Nb2C (011) deposited on Ba2CaWO6 (001) by ML-r2SCAN+rVV10 (remark: this method failed a lab check) => work of separation 2.34 J/m²
Ag2Cu9AuO6 (P-3m1) by ML-r2SCAN+U => formation energy -0.46 eV/atom
HoIr2Al2 (P4/nmm) by ML-DFT (r2SCAN) => bulk modulus 162 GPa
PrGaO3 (Pm-3m) by ML-DFT (r2SCAN) => hole mass 1.41 m_e